Estimates, from a fitted model

compound | ML-estimated refractive index
rhodium tribromide (RhBr3): 2.6
CaLaV0.8CuRh0.2O5.08: 2.4
CsLiSe3O8: 1.7
ZrAs3F19: 1.3
Ga0.85In0.15HO2: 1.8
BaVSe0.7O2.2: 2.5
Ca2Cr3CuO12: 2.0
PrI0.1Br0.9O: 2.1
NaSc0.995Ho0.005F4: 1.4
VNiSbO6: 2.3
SbF5: 1.4
Ba0.11Sr0.89TiO3: 2.4
AgTiVO5: 2.3
copper(II) selenate (CuSeO4): 1.9
Cs2Ga2PtCl12: 1.7
V2Ge3O11: 2.0
Zn(NH3)2F2: 1.5
Bi3Pb2Cl13: 2.2
Rb2Cd2Se3O12: 1.7
Li2MgF4: 1.4
CaAg6O4: 2.5
Se4PAs3F6: 2.1
strontium scandate (SrSc2O4): 2.0
Ca1.5Eu0.5CoO4: 2.3